# Neural-network predictions (not calculations)

When Cu$_{3}$AgP$_{12}$Se$_{8}$ (P$\bar{3}$) is calculated with ML-r2SCAN meta-GGA, the Debye temperature of the mean phonon frequency is 423 K.

When Rb$_{5}$Cu$_{3}$O$_{2}$ (Pbam) is calculated with ML-r2SCAN+rVV10, the Debye temperature of the mean phonon frequency is 273 K.

We ran ML-r2SCAN meta-GGA on YIr2Sn2 (P4/nmm) and found that its Debye temperature of the mean phonon frequency is 244 K.

When SrMnAs$_{2}$ (P2$_{1}$/c) is calculated with ML-r2SCAN meta-GGA, the Debye temperature of the mean phonon frequency is 268 K.